These calculated values have been blurred a little, so none is exact

Crystal, Space group, System, Method, Remark, Result
zinc-blende InP, F-43m, Cd on the In sublattice directly beside one Mg atom in place of a host In atom, approximate HSE06, -, binding energy (positive if they attract) (Fermi level at the conduction band's bottom) -0.1 eV
quartz (SiO2), P3221, F on the O site paired with substitutional Sn on the Si sublattice, approximate HSE06, the host may rearrange around F_O(0), stabilization energy of the pair in F_O(0) + Sn_Si(0) → F_O–Sn_Si(0) 1.97 eV
cubic BN, -, 1NN complex of one C atom in place of a host B atom with Be substituting for B, approximate HSE06, -, 0/-2 ionization level above the VBM 5.52 eV
monoclinic HfO2, -, Ca at a Hf site paired with a H interstitial, approximate HSE06, the host may rearrange around Ca_Hf–H_i(+2); the host may rearrange around Ca_Hf–H_i(+1), +2/+1 thermodynamic level below the CBM 5.1 eV